Read every value below as a machine-learned estimate of what the stated method would give, not as a calculation or measurement. Some random noise has been added.

Density functional theory with ML-estimated r²SCAN+rVV10 puts the work of separation after relaxation for LiNbO3 (11-20) (lithium niobate type) coated with Au (111), with 2.4e14 boron atoms per square centimetre at the boundary (remark: this method failed a lab check: a work of adhesion's change between two substrates) at 1.1 J/m².
Q: What is the ML-estimated r²SCAN+rVV10 relaxed adhesion energy (work per area to split the interface, minimized over which surface keeps the impurity) for Ag (111) bonded to SiO2 (111) (α-cristobalite structure) with chromium at a coverage of 0.80 ML in between (remark: this method failed a lab check: a work of adhesion's change between two substrates)? A: 1.47 J/m².
Note on an interface holding 8.0 hydrogen atoms per square nanometre between Pd (001) and IrO2 (110) (rutile type) (remark: not checked against measurements): relaxed work of separation (cost per unit area of detaching the film, with the impurity on the more favourable face) with ML-estimated DFT (r2SCAN) is 0.8 J/m².
For the Pb (001)/Si-terminated Mo3Si (110) (A15 type) boundary decorated with 6.9 atoms of magnesium per square nanometre (remark: this method has passed no lab check, and failed one on pairs that react), ML-estimated r²SCAN+rVV10 gives the relaxed work of separation (cost per unit area of detaching the film, with the impurity on the more favourable face) as about 1.4 J/m².
System: PdCoO2 (01-12) (delafossite type) coated with Pd (111), with 1.3e15 atoms/cm² of magnesium at the boundary (remark: not checked against measurements); functional: ML-estimated DFT (r2SCAN); relaxed film-substrate work of separation: 2.5 J/m².
Checked the ML-estimated DFT (r2SCAN) relaxed work of separation for Pt3Sn (111)/CaF2 (111) (fluorite type) with nitrogen impurities at 2.2e14 cm⁻² between film and substrate (remark: not checked against measurements) and got 0.02 J/m².
Turning to Co-terminated CoSi (111) (FeSi type) coated with W (110), with 7.0e14 atoms/cm² of oxygen at the boundary (remark: not checked against measurements), the ML-estimated DFT (r2SCAN) interfacial work of separation amounts to 1.63 J/m².
The ML-estimated r²SCAN+rVV10 prediction for the relaxed interfacial work of separation of the Ag (001)/Al2O3 (0001) (corundum structure) boundary decorated with 4.1 atoms/nm² of oxygen (remark: this method failed a lab check: a work of adhesion's change between two substrates) is 1.5 J/m².
Here the work of separation (relaxed separated slabs minus the joined interface, per unit area, with the impurity on its preferred side) for In (101) bonded to ZrO2 (111) (baddeleyite structure) with 0.56 ML of sulfur in between (remark: not checked against measurements) is given by ML-estimated DFT (r2SCAN) as 0.5 J/m².
The ML-estimated DFT (r2SCAN) functional places the interfacial work of separation for Ta2B (101) (CuAl2 type) coated with Au (001), with 3.1 atoms/nm² of nitrogen at the boundary (remark: not checked against measurements) at 2.1 J/m².
If ML-estimated r²SCAN+rVV10 is used for Ta (110) on LiYF4 (101) (scheelite type) with chlorine at a dose of 1.3e15 cm^-2 trapped beneath the film (remark: this method failed a lab check: a work of adhesion's change between two substrates), the resulting work of adhesion (energy per area to part the interface into relaxed surfaces, leaving the impurity where the energy is lower) is 0.4 J/m².
